Approximate values from a learned model for materials that may not exist (not simulated directly):

At the ML-r²SCAN+rVV10 with HSE06 band edges level, tetragonal Ga<sub>2</sub>Te<sub>5</sub>(101) on a cubic Si(110) substrate, coincidence cell 3 shows a valence band discontinuity ΔE<sub>v</sub> (positive if higher in the film) of -0.3 eV.

At the ML-r²SCAN+rVV10 with HSE06 band edges level, rhombohedral RbDyO<sub>2</sub>(0001) on a cubic ScNiSb(110) substrate (remark: 4f levels left out) shows a valence band discontinuity ΔE<sub>v</sub> (positive if higher in the film) of -0.4 eV.